1. KTaO3/SrZr0.25Ti0.75O3 on SrHf0.75Ti0.25O3(001): an ML model of a dielectric-dependent hybrid + spin-orbit coupling (remark: this method failed a lab check) CBO (SrZr₀.₂₅Ti₀.₇₅O₃ relative to KTaO₃) 0.04 eV
2. SrCa5Bi6 (space group Cmmm): ML-r2SCAN ωp 4.99 eV
3. InGa₄Cu₉Si₃Tc₅(111) (space group P-4): ML-RPBE RPBE adsorption energy of C 2.35 eV
4. film of P6₃/mmc Co (0001) on R-3m NaErS₂ (10-14): ML-r²SCAN+rVV10 with HSE06 band edges (remark: this method failed a lab check; 4f levels left out) Schottky barrier height for electrons 0.73 eV
5. junction between Al₀.₅₆₂₅In₀.₄₃₇₅As and GaSb₀.₈₁₂₅As₀.₁₈₇₅ grown on InP(001): ML-HSE06 + spin-orbit coupling (remark: this method failed a lab check) VBO (In₀.₄₃₇₅Al₀.₅₆₂₅As relative to GaAs₀.₁₈₇₅Sb₀.₈₁₂₅) -1.00 eV
6. In0.5Ga0.5P/In0.5Al0.5As0.125P0.875 on InP(001): ML-HSE06 + spin-orbit coupling (remark: this method failed a lab check) CBO (In₀.₅Al₀.₅As₀.₁₂₅P₀.₈₇₅ relative to In₀.₅Ga₀.₅P) 0.19 eV
7. Pnma Ca₂Sn (001) deposited on I4₁/a CaWO₄ (001): ML-r²SCAN+rVV10 (remark: this method failed a lab check) work of separation 0.86 J m⁻²
8. Mo2NiB2 (space group Immm): ML-r2SCAN bulk resistivity at room temperature 22.7 uOhm cm
9. (Ga,Pr)Ox-inserted amorphous SiO₂/HfO₂ (inserted cations: 50% Ga, 50% Pr): ML-r2SCAN (remark: a learned potential made the glass; this method failed a lab check; the HfO2 is largely crystalline) Vth change -0.331 V
10. Ra₂ZnF₈ (space group P2₁/c): ML-r2SCAN (remark: without LO-TO splitting) ω_max(Γ) 506 1/cm
11. Gd₂MoO₅(011) (space group P2₁/c), from the bulk band edges: ML-r2SCAN ionisation energy 4.44 eV
12. BaCaZnS₃ (space group Cmcm), V_S: ML-HSE06 (remark: further charges may be stable) donor level (+/0) above Ev 1.88 eV
13. C4H12N2O10P2V2 (space group P21/c): ML-r²SCAN+U+rVV10 estimated VBM–CBM gap 2.39 eV
14. HfZrMn2 (space group Fm-3m), (331) surface: ML-r2SCAN electron work function 3.69 eV
15. film of Pmmn CuTe (001) on Pnma SrHfO₃ (010), fit 2: ML-r²SCAN+rVV10 with HSE06 band edges (remark: this method failed a lab check) Schottky barrier height for electrons 3.96 eV
16. Sr₂CoNbO₆(111) (space group Fm-3m), from the bulk band edges: ML-HSE06 ionisation energy 5.81 eV